Within ML-DFT-r2SCAN, CaYGa2 (Amm2) is found to have a plasma energy of 2.91 eV.
Al2SiSn4Pd2 (Pnma) was studied in ML-DFT-r2SCAN, where its plasma energy equals 4.23 eV.